Surrogate-model predictions

ML-estimated r²SCAN+rVV10 predicts that P63/m Nb3Se4(11-20) on Pm-3n V3Sb(111) has an ideal work of separation of 2.2 J/m2. ML-estimated r²SCAN+rVV10 gives the cubic hafnium dodecaboride (110)/rhombohedral RbHoSe2(10-14) interface (remark: this method failed a lab check: work of separation) an ideal work of separation of 1.3 J/m2. ML-estimated r²SCAN+rVV10 gives the orthorhombic potassium peroxide (110)/tetragonal CdZnTe2(001) [zincblende (100)] interface an ideal work of separation of 0.7 J/m2. ML-estimated r²SCAN+rVV10 gives the fcc gold(111)/orthorhombic molybdenum trioxide (100) interface (remark: this method failed a lab check: work of separation) an ideal work of separation of 0.4 J/m2. ML-estimated r²SCAN+rVV10 gives the cubic Mo3Ga(100)/rhombohedral sodium lutetium sulfide (10-14) interface (remark: this method failed a lab check: work of separation) an ideal work of separation of 1.3 J/m2. ML-estimated r²SCAN+rVV10 gives the hexagonal NbAu2(11-20)/bcc molybdenum(110) interface an ideal work of separation of 4.9 J/m2. ML-estimated r²SCAN+rVV10 predicts that the NaCl-type holmium nitride (100)/tetragonal magnesium fluoride (100) interface has an ideal work of separation of 0.5 J/m2. ML-estimated r²SCAN+rVV10 predicts that the hexagonal cadmium sulfide (10-10)/γ-AgI(100) interface has an ideal work of separation of 0.4 J/m2. ML-estimated r²SCAN+rVV10 predicts that the hexagonal NdGa2(10-12)/cubic cesium chloride (100) interface (remark: this method failed a lab check: work of separation) has an ideal work of separation of 0.8 J/m2. ML-estimated r²SCAN+rVV10 predicts that the bcc potassium(110)/cubic Ba3SnO(110) interface has an ideal work of separation of 0.4 J/m2. ML-estimated r²SCAN+rVV10 gives the hexagonal tungsten diboride (10-12)/orthorhombic V3B4(001) interface an ideal work of separation of 5.2 J/m2. ML-estimated r²SCAN+rVV10 predicts that the α-Al(100)/D03 LaMg3(100) interface has an ideal work of separation of 1.8 J/m2.